Surrogate-model predictions

Compound	Method	Work of interfacial separation [J/m²]
TiC(100) on Al(100)	surrogate r2SCAN+rVV10	2.41
Fm-3m Co2FeAl(111) on P63/mcm Hf5Si3(0001)	surrogate r2SCAN+rVV10	4.25
Fm-3m CeO2(111) on R-3m TlErS2(0001)	surrogate r2SCAN+rVV10	0.29
Ru(10-11) on Ni3B(011)	surrogate r2SCAN+rVV10	4.82